crystal & symmetry & method & result \\
\hline
Ta5Mo4Cr & P4/mmm & ML-DFT-r2SCAN & largest principal value of ω$_p$ 7.10 eV \\
K$_2$SrO$_2$ & P$\bar{3}$m1 & ML-r2SCAN+rVV10 & electron effective mass for density of states calculations 0.43 m_e \\
YMg$_3$Pd$_3$ & R3m & ML-DFT-r2SCAN & interband ε$_2$ at 1.5 eV 18.4 \\
HfTi & Fd$\bar{3}$m & ML-DFT-r2SCAN & mass density 9.5 g cm⁻³ \\